Surrogate-model predictions

ML-predicted r²SCAN+rVV10 predicts that hexagonal Ti2GaC(0001)/hexagonal GaN(0001)B (remark: this method failed a lab check: work of separation) has a work of separation of 4.74 J m-2.
ML-predicted r²SCAN+rVV10 predicts that I4/m Hf5Te4(110) on Pna21 ZnGeN2(010) (remark: this method failed a lab check: work of separation) has a work of separation of 1.67 J m-2.